Estimated by a model fitted to DFT

* 4H-carborundum (space group P63mc, hexagonal), Cu-Pt pair (Cu_i–Pt_Si): estimated hybrid DFT (HSE06) pair binding energy for n-type limit, E_F = E_c (> 0 is attractive) 1.2 eV
* zincblende gallium monoarsenide (space group F-43m, cubic), La-Ga pair (LaGa–GaAs): surrogate hybrid DFT (HSE06) (remark: shallow levels aren't counted) transition level ε(0/-) measured from the VBM 0.67 eV
* wurtzite gallium mononitride (space group P63mc, hexagonal), F-La pair (F_i–La_Ga): ML-predicted hybrid DFT (HSE06) pair binding energy for neutral defects (> 0 is attractive) 0.85 eV
* zircon-type hafnium(IV) silicate, Ga-F pair (GaHf–FO): ML-predicted hybrid DFT (HSE06) (remark: shallow levels aren't counted) transition level ε(+/0) measured from the VBM 0.24 eV
* 2H-WSe2 (space group P63/mmc), Hf on W's site next to interstitial H: ML-hybrid DFT (HSE06) (remark: shallow levels aren't counted) transition level ε(0/-) measured from the VBM 0.16 eV
* HfZrO4 (space group Pc), Lu on Zr's site next to interstitial Fe, an ordered alloy: ML-hybrid DFT (HSE06) pair binding energy for neutral defects (> 0 is attractive) 3.38 eV
* wurtzite AlN (space group P63mc), Fe on Al's site next to Si on Al's site: ML-hybrid DFT (HSE06) pair binding energy for n-type limit, E_F = E_c (> 0 is attractive) 0.58 eV
* β-gallium sesquioxide, Re-Mo pair (ReGa–MoGa): surrogate hybrid DFT (HSE06) (remark: shallow levels aren't counted) transition level ε(+/0) measured from the VBM 3.57 eV
* zincblende aluminium arsenide (space group F-43m, cubic), N-B pair (NAs–BAl): ML-hybrid DFT (HSE06) pair binding energy for B_Al (q = 0) + N_As (q = 0) + 2 e⁻ -> (B_Al-N_As) (q = -2) (> 0 is attractive) 0.03 eV
* ferroelectric orthorhombic hafnium(IV) oxide, Sn-Sc pair (SnHf–ScHf): estimated hybrid DFT (HSE06) pair binding energy for Sc_Hf (q = 0) + Sn_Hf (q = 0) -> (Sc_Hf-Sn_Hf) (q = 0) (> 0 is attractive) 0.08 eV
* monoclinic zirconium(IV) oxide, Li-Ti pair (Li_i–Ti_Zr): estimated hybrid DFT (HSE06) pair binding energy for Fermi level at the host's own trapped hole's level (> 0 is attractive) 0.22 eV
* α-quartz silicon(IV) oxide (space group P3221, trigonal), interstitial vanadium atom adjacent to an interstitial Li atom: ML-hybrid DFT (HSE06) (remark: shallow levels aren't counted) transition level ε(+/0) measured down from the CBM 2.63 eV
* orthorhombic disilicon dinitride oxide (space group Cmc21, orthorhombic), vanadium interstitial migration, net charge 0: ML-predicted hybrid DFT (HSE06) migration barrier 0.57 eV
* beta-trisilicon tetranitride, C-Hf pair (C_i–Hf_Si): surrogate hybrid DFT (HSE06) (remark: shallow levels aren't counted) transition level ε(0/-) measured from the VBM 3.24 eV
* alpha-quartz GeO2 (space group P3121), P on Ge's site next to interstitial Be: surrogate hybrid DFT (HSE06) pair binding energy for P_Ge (q = +1) + Be_i (q = +2) -> (P_Ge-Be_i) (q = +3) (> 0 is attractive) -1.21 eV
* diamond cubic Si (space group Fd-3m), interstitial C next to interstitial Fe: estimated hybrid DFT (HSE06) (remark: shallow levels aren't counted) transition level ε(+/0) measured from the VBM 0.33 eV
* rutile tin(IV) oxide (space group P42/mnm, tetragonal), Si-Ga pair (SiSn–GaSn): ML-predicted hybrid DFT (HSE06) (remark: shallow levels aren't counted) transition level ε(+/0) measured from the VBM 0.53 eV
* GaP (space group F-43m), Mo migration by the interstitial mechanism, zinc-blende, charge +4: ML-predicted DFT (r2SCAN) migration barrier 1.72 eV
* Mo (space group Im-3m), As migration by the vacancy mechanism, bcc, on Mo's site, paired with a vacancy of Mo: estimated DFT (r2SCAN) migration barrier 1.56 eV
* alpha-aluminum(III) oxide, C-vacancy pair (C_i–V_Al): estimated hybrid DFT (HSE06) (remark: shallow levels aren't counted) transition level ε(+/-) measured from the VBM 2.8 eV
* cubic Y2O3 (space group Ia-3), Ga on Y's site next to Sr on Y's site: ML-hybrid DFT (HSE06) pair binding energy for Ga_Y (q = -2) + Sr_Y (q = -1) -> (Ga_Y-Sr_Y) (q = -3) (> 0 is attractive) -0.36 eV
* wurtzite zinc monoxide (space group P63mc, hexagonal), Zn-Br pair (Zn_i–Br_O): ML-hybrid DFT (HSE06) pair binding energy for neutral defects (> 0 is attractive) -0.61 eV
* cubic diamond (carbon), Mn-Mg pair (Mn_i–Mg_C): estimated hybrid DFT (HSE06) (remark: shallow levels aren't counted) transition level ε(2+/+) measured from the VBM 0.99 eV
* 2H-MoS2 (space group P63/mmc), Si on Mo's site next to Sn on Mo's site: surrogate hybrid DFT (HSE06) pair binding energy for neutral defects (> 0 is attractive) 0.26 eV
* fluorite-type calcium difluoride (space group Fm-3m, cubic), K interstitial migration, singly positive: ML-predicted hybrid DFT (HSE06) migration barrier 1.98 eV
* hexagonal boron nitride (space group P63/mmc, hexagonal), Co interstitial migration, net charge 0: surrogate hybrid DFT (HSE06) migration barrier 0.15 eV